Estimates, from a fitted model

ML-estimated Debye temperature Θ_D [K]:
CoMnPd, 345
LaNi2P0.39Ge1.61, 328
HoPt2Sn2, 187
NbPdTaTi, 288
AsNbP3Ti, 540
Dy2Co3Ge5, 355
Au0.95Ge0.05, 149
Se4Ta5, 252
IrSnTb, 245
LaB2C, 560
TiMnGe3, 401
EuRu2, 216
GaN0.1Pb0.9, 145
tetragonal CaAg2As1.91Sb0.09 (I4/mmm), 224
Sb2Tl, 133
potassium tetrabromogallate, 131
Ca3Cd2Ni4P6, 344
HfMgSi2 (Fm-3m), 429
FeMo6O8, 428
Ag2BeS4Si, 298
Zr1.67Ni2Ge1.33, 404
NbRu2Si, 429
cubic Gd4Pd1.8Mg0.2 (F-43m), 169
CFe2Si, 587